Estimates from a network trained on simulations for known or invented materials

compound; symmetry; functional; longitudinal wave velocity [km s⁻¹]
MoNi3; No. 194; ML-r²SCAN; 6.29
Be2Cu3V4Zn8Zr7; No. 31; ML-r²SCAN; 5.48
CaGe2O5; Pbam; ML-r²SCAN; 7.49
ordered Cs0.5K0.5SeO4; No. 2; ML-r²SCAN; 2.93
Ba3O18Sb4V2; No. 2; ML-r²SCAN; 4.73
CrFeGa4; Pmma; ML-r²SCAN; 5.02
ordered Hf1.2Zr0.8Ni2Hg3; No. 206; ML-r²SCAN; 3.71
GaMgMn6Yb8; No. 24; ML-r²SCAN; 3.06
CsHC3F2; No. 14; ML-r²SCAN; 2.65
Mg4AgIn4; I4/mmm; ML-r²SCAN; 3.37
CaCu4In4La2; No. 71; ML-r²SCAN; 3.84
LaY2Pd6; P6/mmm; ML-r²SCAN; 3.97
ZrNi2Cu3; P6/mmm; ML-r²SCAN; 5.63
EuMnPb; F-43m; ML-r²SCAN; 3.05
H12O4P6Se12; No. 2; ML-r2SCAN+rVV10; 2.60
AlGe2Y; No. 123; ML-r²SCAN; 4.82
Cl6F3LaOPb4; No. 143; ML-r²SCAN; 3.08
Ba2Fe5Si4; Fmmm; ML-r²SCAN; 4.73
Ag2AuBa3; No. 65; ML-r²SCAN; 2.59
Ir2NbSb; No. 123; ML-r²SCAN; 4.71
AuCCoSc2; No. 123; ML-r²SCAN; 5.53
CuO8Ta3; No. 189; ML-r²SCAN; 5.70
B2P2SbTeZn; No. 1; ML-r²SCAN; 5.46
Al3Pt9Sm2; No. 15; ML-r²SCAN; 4.18
Mg2Co(OH)6; P21/c; ML-r2SCAN+U; 6.73
InPt3Rh; No. 63; ML-r²SCAN; 4.32
In8RhZn2; No. 12; ML-r²SCAN; 3.22
TmScSeS2; Pmn21; ML-r²SCAN; 4.72
Al2GaRb4; No. 166; ML-r²SCAN; 2.73
Bi8Ca24IrRh3; No. 35; ML-r²SCAN; 3.70
TeMoRuO6; C2; ML-r2SCAN+U; 5.02
Sr2Mg3Au; Pmm2; ML-r²SCAN; 3.41